Neural-network predictions for materials that may not exist

amorphous N0.76B0.12Si0.06P0.06; ML-r²SCAN (remark: a learned potential made the glass); density: 2.87 g/cm^3
monoclinic AgBi5Ta4O18 (silver bismuth tantalum oxide) (Cm); ML-r²SCAN; formation energy: -2.19 eV per atom
amorphous Hf48Zr27Al25 oxide; ML-r²SCAN+rVV10 (remark: a learned potential made the glass); density: 7.12 g/cm^3
tetragonal Be2SiSe4(110) (I-4), from the bulk band edges; ML-r²SCAN; E_vac − E_VBM: 6.54 eV
amorphous Si80B13Sr7 oxide; ML-r²SCAN+rVV10 (remark: a learned potential made the glass); formation energy per atom (E_form): -2.95 eV per atom
rhombohedral Cs2ReBr6 (cesium rhenium bromide) (R-3); ML-r²SCAN+rVV10; formation energy: -1.29 eV per atom
Nb6Al10B3N4 (P4/nmm); ML-r²SCAN; electron-phonon resistivity at 300 K: 34.4 μΩ cm
Cd0.5Zn0.5Se/Cd0.375Mg0.625S0.625Se0.375 heterostructure, coherently strained to (110)-oriented InP; ML-HSE06 with spin–orbit coupling (remark: this method failed a lab check); valence-band offset (Zn0.5Cd0.5Se minus Cd0.375Mg0.625S0.625Se0.375): 0.73 eV